Learned estimates of DFT results.

ML-r2SCAN meta-GGA predicts that Zr$_2$InAl$_2$ [P4/n] has a shear modulus μ of 69 GPa.

ML-HSE06+SOC gives an Al$_{0.375}$Ga$_{0.625}$As/GaAs$_{0.1875}$Sb$_{0.8125}$ heterostructure, coherently strained to (001)-oriented GaAs (remark: this method failed a lab check) an E$_c$(second layer) - E$_c$(first layer) of -0.10 eV.

ML-r2SCAN meta-GGA gives Y$_3$Be$_2$B$_4$ [P$\bar{3}$m1] a bulk resistivity at room temperature of 32.5 uOhm cm.

an ML model of the study of a defect (r2SCAN, against HSE06's band edges, with one trapped carrier's self-interaction removed) gives an interstitial Fe atom in MgHf$_3$Sn$_3$S$_{13}$ [P6$_3$] (remark: further charges may be stable) a defect formation energy at mid-gap under the most favorable growth conditions of -0.27 eV.

ML-r2SCAN+rVV10 predicts that Mo (110)/TaN (110) (rock salt type) (remark: this method failed a lab check) has an interfacial work of separation of 4.64 J/m^2.

ML-r2SCAN with HSE06's shift gives amorphous In93N7 oxynitride with 16% N (remark: a learned potential made the glass; this method failed a lab check) an estimated E$_g$ (Tauc) of 1.88 eV.

ML-r2SCAN meta-GGA predicts that MgCoAg$_2$ [P4/mmm] has a heat of formation of 0.09 eV/atom.

an ML model of the study of adsorption in HSE06 (starting from r2SCAN's structures) predicts that the (111) face of CaIn$_2$Se$_4$ [Fddd] has a H adsorption energy (HSE06) of 0.80 eV.

ML-r2SCAN meta-GGA gives the (320) surface of Sb3N5 [Pna21] an ionization energy of 5.20 eV.

ML-HSE06 hybrid DFT gives Nd$_2$CoO$_4$ [Cmce] (remark: 4f levels left out) an estimated band gap E$_g$ of 3.06 eV.

ML-r2SCAN+rVV10 with HSE06 band edges gives monolayer TiS3 on NbN(100) (remark: this method failed a lab check) a barrier height Φ$_{Bn}$ of 0.08 eV.

ML-r2SCAN meta-GGA gives the (101) face of SnSO$_5$ [P$\bar{1}$] a surface energy of 0.53 J/m^2.

ML-r2SCAN meta-GGA gives the (210) surface of Mg2Hf3O8 [P4332] a surface energy of 1.41 J/m^2.

ML-r2SCAN+rVV10 predicts that (HfO$_2$)$_{0.59}$(ZrO$_2$)$_{0.37}$(MgO)$_{0.04}$ glass (remark: a learned potential made the glass) has a formation energy per atom (E$_{form}$) of -3.69 eV/atom.

ML-r2SCAN+rVV10 gives Na2Cd2SnGeAs6 [Pmn21] a heat of formation of -0.27 eV/atom.

ML-r2SCAN+rVV10 gives (HfO$_2$)$_{0.64}$(TiO$_2$)$_{0.36}$ glass (remark: a learned potential made the glass) a formation energy per atom (E$_{form}$) of -3.59 eV/atom.

an ML model of the study of a defect (r2SCAN+rVV10, against HSE06's band edges) gives an interstitial Li atom in In$_4$Al$_4$NAs$_7$ [P222$_1$] (remark: further charges may be stable) a defect formation energy at mid-gap under the most favorable growth conditions of 0.23 eV.

ML-r2SCAN+rVV10 gives Sn (100)/monazite-structured LaPO$_4$ (010) (remark: this method failed a lab check) an interfacial work of separation of 0.38 J/m^2.

ML-r2SCAN meta-GGA gives AgCo5Zn4 [P4/mmm] a shear modulus μ of 59 GPa.

ML-r2SCAN meta-GGA gives the (112) face of HoMg$_8$Cu$_4$ [I4/mmm] an E$_{vac}$ − E$_F$ of 3.59 eV.

ML-r2SCAN+rVV10 gives La$_{39}$S$_{61}$ glass (remark: a learned potential made the glass) a tensile modulus of 51.5 GPa.

ML-r2SCAN meta-GGA gives amorphous Si83Ge12B5 oxynitride with 16% N (remark: a learned potential made the glass) a static dielectric constant of 4.63.

ML-r2SCAN+D4 gives the (111) face of RbTiCdAs$_2$ [Ibca] an E$_{vac}$ − E$_F$ of 3.07 eV.

ML-r2SCAN0 gives LiLa$_3$MgO$_6$ [R$\bar{3}$c] an estimated band gap E$_g$ of 6.49 eV.